These calculated values have been blurred a little, so none is exact.

Approximate HSE06 predicts the binding energy of the complex (positive if bound) for Al_Si′ + N_O′ → (Al_Si-N_O)′′ for an aluminum dopant on a silicon site neighboring a nitrogen dopant on an oxygen site in zircon (ZrSiO4) to be -0.65 eV.
Checked the approximate r²SCAN vacancy formation energy (Evf) for vacancy-assisted diffusion of substitutional silver on ruthenium sites in hcp Ru (P6_3/mmc, #194) and got 3.3 eV.
The approximate HSE06 number for the binding energy of the complex (positive if bound) for neutral pair from neutral constituents of Fe on Ga's site next to a vacancy of N in wurtzite GaN (P63mc) is 1.8 eV.
In the case of vacancy-assisted diffusion of substitutional phosphorus on nitrogen sites in zinc-blende BN (F-43m, #216, +1 charge state), the E_mig for 3D diffusion from approximate r²SCAN is 7.28 eV.
The VBM of Zn0.875Mg0.125Se relative to Ge for Mg0.125Zn0.875Se/Ge (substrate: Ge(110)), according to approximate HSE06+SOC, is -1.88 eV.
For a fluorine dopant on an oxygen site neighboring a zirconium dopant on a hafnium site in HfO2 (Pca2_1, #29) (remark: some electrons of F_O–Zr_Hf(-3) may be the host's own), the (0/3-) CTL above the VBM at the approximate r²SCAN level of theory is 4.65 eV.
For a film of Ti2AlN on 3C-SiC(110) (remark: this method failed its lab check), the φBp at the approximate r2SCAN with HSE06 band edges level of theory is about 1.6 eV.
Property: CBM of In0.625Ga0.375As0.25P0.75 relative to Al0.125Ga0.875As0.5625P0.4375; system: Al0.125Ga0.875As0.5625P0.4375/In0.625Ga0.375As0.25P0.75 (substrate: GaAs(001)); approximate HSE06+SOC value: about -0.4 eV.
